These notes report only estimates from a machine-learned model of what the named methods would give, not calculations or measurements. Some random noise has been added.

With the ML-HSE06 functional, the binding energy Eb (neutral defects, > 0 is attractive) for the aluminum–nickel complex (Al_{i}–Ni_{Ge}) in zinc blende SiGe (F-43m, ordered alloy phase) works out to about 2.59 eV.
With ML-r²SCAN+rVV10, the relaxed work of separation for the Sn(100)/ZrSiO4(101) (zircon structure) interface after the addition of N at an areal density of 5.7 nm^-2 (remark: this method failed a lab check: a work of adhesion's change between two substrates) is 1.5 J/m2.
The short answer is that the ML-r2SCAN segregation energy (energy change on moving the dopant from inside the semiconductor to its most stable interface site) for the Ag interstitial at the plane of contact between ZrSi2 (C49) and Ge(111) (remark: an idealized interface) is about -2.7 eV.
Our ML-HSE06 estimate of the E_bind for neutral defects (isolated defects minus complex) for a W interstitial complexed with a C interstitial in α-tin(II) oxide is about 1.22 eV.
As for Cd_Ge-Ru_Si in zinc-blende GeSi (compositionally ordered alloy), the E_bind (energy cost of separating the pair) for neutral defects with ML-HSE06 comes out at 0.48 eV.
What does ML-r²SCAN+rVV10 give for the relaxed work of separation of La(001) on Hf-terminated SrHfO3(101) (orthorhombic perovskite structure) with an amount of B equivalent to 0.56 ML between them (remark: this method failed a lab check: a work of adhesion's change between two substrates)? 1.6 J/m2.
The ML-r2SCAN relaxed interfacial work of separation for the Rh(001)/ZrO2(100) (polar orthorhombic hafnia structure) stack with O at an areal density of 3.9 nm^-2 between the layers (remark: not checked against measurements) is 1.2 J/m2.
The pairing energy (energy released on pairing) for neutral pair from neutral constituents obtained with ML-HSE06 for a defect pair of interstitial Nb and Al substituting for Ge in zinc-blende Si₀.₅Ge₀.₅ (F4̄3m, no. 216, alloy in an ordered configuration) is 1.69 eV.
Q: What is the ML-r2SCAN relaxed film-substrate work of separation for the Al(111)/Li2O(111) (antifluorite structure) interface with P at 3/4 monolayer coverage (remark: not checked against measurements)? A: 0.2 J/m2.
ML-HSE06 total binding energy for a monovacancy with one Zn and two Te substituted in its first shell in α-Ge (remark: all defects neutral): 6.1 eV.
The ML-r2SCAN result for the impurity-modified work of separation of Pt(001) on ZnO(10-10) (wurtzite structure) with a sheet density of 7.2e14 C atoms per cm² where the two meet (remark: not checked against measurements) is 1.2 J/m2.
The Eb for neutral defects (> 0 is attractive) obtained with ML-HSE06 for a W_{i}-Al_{Zr} pair in ordered Hf0.5Zr0.5O2 (Pc, monoclinic, an ordered alloy) is about 5.9 eV.
For the complex formed by a substitutional vanadium impurity at the Ge site and Zn at an interstitial site in zinc-blende Si0.5Ge0.5 (F-43m, ordered mixed crystal), the ML-HSE06 E_bind (isolated defects minus complex) for neutral pair from neutral constituents is about 1.73 eV.
The ML-HSE06 data give the pairing energy (positive if bound) for neutral pair from neutral constituents for F on C's site next to Nb on Si's site in 3C-SiC (F-43m) as 1.62 eV.
Modelling an overlayer of Sn(100) on LiTaO3(11-20) (lithium niobate structure) with 4.1e14 atoms/cm² of C at the buried interface (remark: this method failed a lab check: a work of adhesion's change between two substrates) with ML-r²SCAN+rVV10, one finds that the relaxed interfacial work of separation is about 0.9 J/m2.
For reference, the ML-r2SCAN relaxed work of separation for the Pd(111)/RuO2(110) (rutile structure) stack with 7.7 atoms/nm² of C between the layers (remark: not checked against measurements) is 2.07 J/m2.
